These calculated values have been blurred a little, so none is exact.

For reference, the approximate HSE06 metastable transition level below conduction band (+2/+1) for the Ge-F pair (Ge<sub>La</sub>–F<sub>O</sub>) in hexagonal lanthanum sesquioxide (P-3m1) is about 1.32 eV.
For the C-C pair (C<sub>Al</sub>–C<sub>Al</sub>) in sapphire (aluminum(III) oxide) (remark: C_Al–C_Al(-6) may not be converged; the host may rearrange around C_Al(-3)), approximate PBE0 gives the binding energy (positive if they attract) (C_Al(-3) + C_Al(-3) → C_Al–C_Al(-6)) as about 3.1 eV.
The electron barrier obtained with approximate r²SCAN+rVV10 with HSE06 band edges for RuAl(110) deposited on LaAlO<sub>3</sub>(10−14) is about 1.45 eV.
Applied to the Si-In pair (Si<sub>i</sub>–In<sub>Si</sub>) in elemental silicon-I, approximate HSE06 gives the binding energy (positive if they attract) (between neutral defects) as about 1.06 eV.
For reference, the approximate r²SCAN+rVV10 with HSE06 band edges valence offset (film less substrate) for Fd-3m C(100) on R-3m Tl2O(0001) is about -0.24 eV.
Modelling Li as an interstitial at the interface of GaP on Si(001) (0.84×10¹⁴ per cm²) with approximate r2SCAN, one finds that the segregation energy (from the interior of Si) is -0.02 eV.
Going by approximate HSE06, the metastable transition level above valence band (-1/-2) for the Sn-N pair (Sn<sub>Hf</sub>–N<sub>O</sub>) in monoclinic hafnium(IV) oxide (P2<sub>1</sub>/c) should be about 5.43 eV.
The approximate HSE06 data give the binding energy (positive if they attract) (Fermi level at mid-gap) for the vacancy-Ti pair (Vac<sub>Si</sub>–Ti<sub>Si</sub>) in 4H-carborundum (remark: Ti_Si–v_Si(-1) can rearrange into a lower defect; Ti_Si–v_Si can rearrange into a lower defect; v_Si can rearrange into a lower defect) as about 0.1 eV.
Approximate r2SCAN predicts the activation energy of diffusion for Co-vacancy-assisted migration of Co-site Sn in hcp cobalt metal to be 2.87 eV.
For reference, the approximate r²SCAN+rVV10 with HSE06 band edges conduction offset (film less substrate) for a MgTe<sub>2</sub>O<sub>5</sub>(010)/LaBr<sub>3</sub>(10-11) junction is -0.3 eV.
Result for Ag<sub>3</sub>PSe<sub>4</sub>(010) covered by AlAs(111)A, approximate r²SCAN+rVV10 level, work of separation: 0.80 J/m².
Using approximate HSE06, we find that the energy relative to the main interface site (in place of Ga, in the fourth atomic layer of GaAs) for Zn in place of Al or Ga at the interface of Al0.5Ga0.5As on GaAs(001) (1.56×10¹⁴ per cm²) is 0.1 eV.
We report the approximate r2SCAN migration barrier (along [0 0 1]) for He migration by the interstitial mechanism in Si2N2O (Cmc21, orthorhombic, charge 0) as 0.10 eV.
Estimated conduction offset (film less substrate) for a GaP(110)/AlInN<sub>2</sub>(100) [wurtzite (11-20)] junction (approximate r²SCAN+rVV10 with HSE06 band edges): 0.56 eV.
As for the Sc-Al pair (Sc<sub>Hf</sub>–Al<sub>Hf</sub>) in monoclinic hafnium(IV) oxide, the lowest energy found relative to the nearest pair (charge -2, 4.54 Å apart) with approximate r2SCAN comes out at about -0.3 eV.
